Estimated by a model fitted to DFT

Calculations on substitutional cadmium on the hafnium sublattice next to an oxygen interstitial in monoclinic HfO2 with surrogate HSE06 yield a binding energy (positive if they attract) (between neutral defects) of 1.38 eV.